At the ML-r2SCAN+rVV10 with HSE06 band edges level, an anticotunnite Cs2S (001)/α-CaF2 (111) heterostructure shows a valence band offset (Cs2S relative to CaF2) of 5.56 eV. According to ML-r2SCAN+rVV10, amorphous As23Ag28Si49 (remark: a learned potential made the glass) has a modulus of elasticity of 69 GPa. According to ML-r2SCAN+rVV10, Mn2P2O6 in Pc has an E_form of -2.32 eV/atom. According to ML-r2SCAN+U, Ba4FeTaO8 in Cmmm has a shear modulus of 54 GPa. According to ML-r2SCAN+rVV10 with HSE06 band edges, a hexagonal GaN (11-20)/cubic GaAs (100) heterostructure has a valence band offset (GaN relative to GaAs) of -1.28 eV. According to ML-r2SCAN+rVV10 with HSE06 band edges, P-3m1 SnS2(0001) on P-3m1 La2O2Se(01-11) has a valence band offset (SnS2 relative to La2O2Se) of -1.69 eV. At the ML-r2SCAN+U+rVV10 level, monoclinic KAgCoCl4 in No. 5 shows an average electron effective mass of 23.4 m_e. According to ML-HSE06 + spin-orbit coupling, Cd0.1875Mg0.8125S/In0.125Al0.625Ga0.25As0.5Sb0.5 on AlP0.4375Sb0.5625(001) (remark: this method failed a lab check) has a conduction band offset (In0.125Al0.625Ga0.25As0.5Sb0.5 relative to Cd0.1875Mg0.8125S) of 0.25 eV. According to ML-r2SCAN, tetragonal V2NiCu in No. 123 has a predicted energy band gap of 0.00 eV. According to an ML model of a learned potential, amorphous Si49La29Sr22 oxide has a density of 4.16 g/cm^3. According to ML-r2SCAN, hexagonal TaZn2 in No. 189 has an E_form of -0.06 eV/atom. At the ML-HSE06 level, orthorhombic ordered K0.75Li0.25Br in No. 59 shows a predicted energy band gap of 5.50 eV. According to ML-r2SCAN, HfSiO4 with a crystalline NbN overlayer (remark: a learned potential made the glass) has an unrelaxed W_sep of 1.34 J/m2. At the ML-r2SCAN+rVV10 level, the hexagonal MnAs (10-11)/orthorhombic InPO4 (011) interface, coincidence cell 2 (remark: this method failed a lab check) shows a work of separation per unit area of 1.47 J/m2. According to ML-r2SCAN, tetragonal MnVTe4 in No. 137 has a bulk modulus of 25.9 GPa. According to ML-r2SCAN+rVV10 with HSE06 band edges, P2/c Lu2WO6(100) on P43212 ZnP2(001) has a valence band offset (Lu2WO6 relative to ZnP2) of -3.15 eV. According to ML-r2SCAN+D3, amorphous As12Si20S68 (remark: a learned potential made the glass) has an E_form of -0.40 eV/atom. At the ML-r2SCAN+U level, rhombohedral ScNb2BO6 in No. 146 (at a temperature of 300 K) shows an isotopically pure lattice thermal conductivity of 12.4 W/(m·K). According to ML-r2SCAN, a (110)-oriented surface of monoclinic Au5Sn6 in No. 12 has a WF of 4.34 eV. At the ML-r2SCAN level, tetragonal Cr4NbMo4 in No. 139 shows a predicted energy band gap of 0.00 eV. At the ML-r2SCAN level, amorphous SiO2/HfO2 with an oxide layer of 75% Ga and 25% Al (remark: a learned potential made the glass; this method failed a lab check; the HfO2 is largely crystalline) shows a threshold voltage shift of 0.151 V. According to ML-r2SCAN, BaCaSn2Sb4 in P21 has an E_form of -0.59 eV/atom. At the ML-G0W0 with spin-orbit coupling level, orthorhombic BiGaO3 in No. 55 shows a predicted energy band gap of 3.56 eV. At the ML-r2SCAN+rVV10 level, the (101) surface of ThIrSn4 in Pmma shows a WF of 4.13 eV. At the ML-HSE06 on a learned potential's paths level, Zn_{i} diffusion in rhombohedral zinc metasilicate in No. 148 (ion charge: 2, path: the easiest) shows a migration barrier Em of 1.19 eV. According to ML-r2SCAN, a (001)-oriented surface of orthorhombic SrNi2Cu3 in No. 63 has a WF of 3.48 eV. According to ML-r2SCAN+rVV10 with HSE06 band edges, 1L-WSe2/NbSe2 (remark: this method failed a lab check) has a Schottky barrier to the conduction band of 1.85 eV. At the ML-r2SCAN level, tetragonal Ca3ZnOAs2 in No. 123 shows a shear modulus of 42.4 GPa. According to ML-RPBE, a (110)-oriented surface of orthorhombic Ag4PtGa in No. 62 has a surface energy per unit area of 0.69 J/m2. According to ML-r2SCAN, hexagonal BaTiGe3O9 in No. 188 has a high-frequency relative permittivity of 3.43. According to ML-r2SCAN+rVV10, trigonal K2RbBi2Br9 in No. 150 has an effective mass of a hole (m*h) of 1.26 m_e. At the ML-r2SCAN+rVV10 with HSE06 band edges level, 1L-MoSSe (Se side down)/Ru (10-11) (remark: this method failed a lab check) shows a Schottky barrier to the conduction band of 0.98 eV.